Estimates from a network trained on simulations for real and hypothetical materials (not calculations):

Calculations on tetragonal ordered Ag3Ga0.5Al0.5 (space group P4/mmm) with ML-DFT (r2SCAN) yield a volumetric mass density of 9 g/cc.

Calculations on orthorhombic Nb3CN (space group Fddd) with ML-DFT (r2SCAN) yield a volumetric mass density of 8.0 g/cc.

With ML-DFT (r2SCAN), we obtain for tetragonal NbV3Ga3FeGe (space group P-4m2) a volumetric mass density of 7.5 g/cc.

With ML-DFT (r2SCAN), we obtain for orthorhombic Mn3ScIn (space group Cmcm) a volumetric mass density of 6.1 g/cc.